Surrogate-model predictions for materials that may not exist (not first-principles results):

## Sb₃Pd₂Ti₉ [#14], Vac_Pd× defect, Pd-rich
ML-DFT (r2SCAN) results
E_form: 2.50 eV

## V3Pt on amorphous ZrO2
ML-DFT (r2SCAN) results
remark: a learned potential made the glass; this method failed a lab check
effective gate work function φm,eff: 4.11 eV

## Mg₄Ta₂O₉ (0001) on a BiOF (001) substrate
ML-r2SCAN+rVV10 with HSE06 band edges results
valence band step from BiOF to Mg₄Ta₂O₉: 0.99 eV

## La₅Ga₈Ni₄Pt₄ [#156]
ML-DFT (r2SCAN) results
formation enthalpy: -0.82 eV atom⁻¹

## LaMnF6 [C2/c]
ML-r2SCAN+U results
mh: 8.5 m0

## Y₈P₃Te₃S [#166]
ML-r2SCAN+rVV10 results
Drude plasma frequency: 2.47 eV

## Rb₂Ca₅USn₃Se₁₂ [#12]
ML-r2SCAN+rVV10 results
mh: 1.43 m0

## CrTi₂O₅ [#15]
ML-DFT (r2SCAN) results
intrinsic resistivity at 300 K: 78 micro-ohm cm

## β-(AlₓGa₁₋ₓ)₂O₃ (x = 0.75)/β-(InₓGa₁₋ₓ)₂O₃ (x = 0.125) heterostructure, coherently strained to (010)-oriented β-Ga₂O₃
an ML model of a dielectric-dependent hybrid + spin-orbit coupling results
remark: this method failed a lab check
valence band step from β-In₀.₂₅Ga₁.₇₅O₃ to β-Al₁.₅Ga₀.₅O₃: -0.08 eV

## stack with a mixed oxide of cesium (75%) and lutetium (25%) between amorphous SiO₂ and amorphous HfO₂
ML-DFT (r2SCAN) results
remark: a learned potential made the glass; this method failed a lab check; the HfO2 is largely crystalline
ΔVth: -1.739 V

## Pt (110) on a B₄C (010) substrate
ML-r2SCAN+rVV10 results
remark: this method failed a lab check
separation work: 4.76 J m⁻²

## amorphous Fe68B29Nb3
ML-DFT (r2SCAN) results
remark: a learned potential made the glass
ΔE_form: -0.02 eV atom⁻¹

## Ti₂Cu₃Ni₃O₁₀ [#4]
ML-r2SCAN+U results
estimated energy gap: 1.28 eV

## FrPbCl3 [P63/mmc]
ML-hybrid DFT (HSE06) results
high-frequency dielectric constant ε∞: 3.35

## AlₓGa₁₋ₓN (x = 0.1875)/ZnO heterostructure, coherently strained to (101̄0)-oriented Mg₀.₁₂₅Zn₀.₈₇₅O
ML-HSE06 + spin-orbit coupling results
remark: this method failed a lab check
conduction band step from Al₀.₁₈₇₅Ga₀.₈₁₂₅N to ZnO: -0.49 eV

## Pt5ZnGa2 [Cmmm]
ML-DFT (r2SCAN) results
shear elastic modulus: 78 GPa